Estimates, from a fitted model

For each compound: ML-estimated microhardness [GPa]; ML-estimated thermal conductivity [W/(m K)]; ML-estimated modulus of compression [GPa]; ML-estimated Young modulus [GPa]
strontium samarium potassium selenide (SrSmKSe3): 1.50, 1.94, 36.3, 55
chromium bismuth sulfide (Cr2.25Bi0.75S): 3.47, 2.16, 76, 92
thulium mercury copper selenide (TmHgCuSe3): 1.53, 0.70, 53, 56
HfO: 16.2, 12.6, 226, 314
Cu1.52Ag0.48ZnSnS4: 2.83, 1.95, 67, 72
PbSb2Se2S2: 0.63, 0.69, 33.1, 38.9
zirconium tantalum boride (Zr0.51Ta0.49B2): 20.8, 101, 271, 557
ScRh3B0.88C0.12: 9.7, 20.1, 209, 244